Estimated by a model fitted to DFT

## h-BN, Ge in place of one B atom next to Hf at a B site
ML-HSE06 results
binding energy (positive if they attract) (Ge_B(0) + Hf_B(+1) → Ge_B–Hf_B(+1)): 0.46 eV

## monoclinic HfO2, C at an interstitial site in the first coordination shell of Re substituting for Hf
ML-predicted HSE06 results
remark: shallow levels aren't counted
thermodynamic +6/+5 level above the valence band: 1.59 eV

## zircon-type ZrSiO4, Ca on Si's site next to Ni on Si's site
ML-estimated HSE06 results
binding energy (positive if they attract) (Ca_Si(-1) + Ni_Si(0) → Ca_Si–Ni_Si(-1)): 0.92 eV

## Al2O3 (space group C2/m), S_O with a neighbouring V_O carrying total charge -2, θ-phase
surrogate r2SCAN results
hopping barrier for long-range diffusion: 4.57 eV

## BAs, C(i)^-1, zinc-blende
ML-r2SCAN results
energy barrier for diffusion (excluding formation): 1.21 eV

## zincite (ZnO), vanadium interstitial defect adjacent to a Li-for-Zn substitution
estimated HSE06 hybrid DFT results
pair binding energy (> 0 is attractive) for E_F = E_v + E_g/2: 2.26 eV

## MoS2 (space group P63/mmc), W migration by the interstitial mechanism, bulk 2H, charge +6
ML-predicted r2SCAN results
migration energy: 1.61 eV

## litharge-type SnO, Na-on-Sn substitution as a nearest neighbour of S occupying one O site
estimated HSE06 results
remark: shallow levels aren't counted
+1/0 thermodynamic level (from VBM): 0.31 eV

## α-quartz SiO2, extra Cu atom between lattice sites in the first coordination shell of one Mg atom in place of a host Si atom
ML-estimated HSE06 results
remark: shallow levels aren't counted
energy of the +1/0 transition above the valence band top: 2.43 eV

## LaAlO3 (space group R-3c), Fe migration by the interstitial mechanism, rhombohedral, charge +2
surrogate HSE06 results
kinetic barrier to long-range diffusion: 2.1 eV

## tetragonal SrTiO3, complex of substitutional Fe on the Ti sublattice and substitutional La on the Sr sublattice
ML-predicted HSE06 results
binding energy for E_F pinned at the host's own trapped hole's level: -0.03 eV

## 4H-SiC (space group P63mc), Cu occupying one Si site in the first coordination shell of Si on the C sublattice
ML-predicted HSE06 results
binding energy (attraction positive) for Cu_Si(-1) + Si_C(0) → Cu_Si–Si_C(-1): 1.51 eV